Output of a DFT surrogate for real and hypothetical materials (not first-principles results):

- AlMgLaBaO2F6 (space group P21/c): ML-r2SCAN, quasi-harmonic to first order r²SCAN orientation-averaged coefficient of linear thermal expansion at 300 K 15.0 ppm/°C
- SrHo2AlSi (space group I4mm): ML-r²SCAN plasma energy 2.39 eV
- IrO2 (110)–W (110) interface: ML-r2SCAN+rVV10 (remark: this method failed a lab check) interfacial cleavage energy 4.07 J/m2
- Ir3ZnAg12(001) (space group Pmm2): ML-r²SCAN work function 4.36 eV
- Sn0.27Zr0.18Se0.16S0.39 glass: ML-r2SCAN with HSE06's shift (remark: a learned potential made the glass; this method failed a lab check) predicted Tauc gap 1.40 eV
- Tl2SiSe3 (space group C2/m): ML-r2SCAN+rVV10 isotopically pure average lattice thermal conductivity at 300 K (r2SCAN, BTE) 0.40 W/mK
- Ti3Y4PbO14 (space group R-3m): ML-r²SCAN bulk modulus B_0 185 GPa
- VTe2/monolayer TiS3 junction: ML-r2SCAN+rVV10 unrelaxed interfacial cleavage energy 0.31 J/m2
- junction between Ba0.5Pb0.5TiO3 and PbSnO3 on a (001) SrHfO3 substrate: an ML model of a dielectric-dependent hybrid + spin-orbit coupling (remark: this method failed a lab check) valence band offset (Ba0.5Pb0.5TiO3 relative to PbSnO3) 0.25 eV
- a-Hf0.6P0.4O1.6N0.4 on a GaN substrate: ML-r2SCAN with hybrid band edges (remark: a learned potential made the glass; this method failed a lab check) CBO (Hf0.6P0.4O1.6N0.4 relative to GaN) 2.50 eV
- LiSr2O2Cl (space group R-3m): ML-r²SCAN bulk modulus B_0 52 GPa
- RhYGe3 (space group P2/m): ML-r²SCAN shear modulus 46.9 GPa